Estimates from a network trained on simulations for known or invented materials (not calculations):

In3Cu2Ag3Te3S4 [P3m1] / ML-r2SCAN / states at Fermi level 0.160 per eV per atom
monoclinic BeV2Ge2As3 [Cm, no. 8] / ML-r2SCAN / states at Fermi level 0.291 per eV per atom